Estimates, from a fitted model

# ML-estimated band gap [electron-volts]; ML-estimated Debye temperature [kelvin]
Li2SnTe3: 0.95 160
Fe3Rb4KSe2O13: 2.37 260
GaAs0.8Sb0.2: 0.96 320
K2O3: 1.86 280
CsP4Ag11O16: 2.66 210
B3P: 2.90 1100
BaGa0.2Sm1.8S4: 2.70 270
Zn0.81Hg0.19S: 2.51 280
K0.85Cs0.15HfCuF7: 4.31 290
Y2Al2BaO7: 5.63 570
HoTa0.04Nb0.96O4: 4.87 430
SrLi2SiSe4 [I-42m]: 3.29 250
Tl2PF5: 5.24 130
Nb0.94Ta0.06O0.89S: 0.52 350
CuKI3: 1.60 120
LiMgAs0.92P0.08O4: 5.84 570
InAgCr2O8: 1.79 300
LaCl2.9F0.1 [P6_3/m]: 6.86 240
Pt2Zn2Ga2CaO8: 2.40 350
Ag3BrN2O6 [P2_12_12_1]: 3.06 160
CaTiCr2O6: 1.82 660
ZnHoRbS3: 3.30 240
Sr3Ru2O4.2S2.8: 0.60 330
Ca2.17Gd1.83Bi3: 0.20 180
Ir0.5695Ce0.1005Se2: 0.73 230
LiEuAs0.3P0.7O3: 2.47 380
Rb2Sn0.86Sb0.14I5.93: 1.31 100
SrAl4Sb4O [R3m]: 1.00 250
Nd2Zr1.6Ti0.4O7: 4.04 500
ScTl0.25Na0.75S2: 2.37 340
Sb2Se1.45S1.55: 1.39 190
Ni2ZnS3 [Immm]: 0.87 330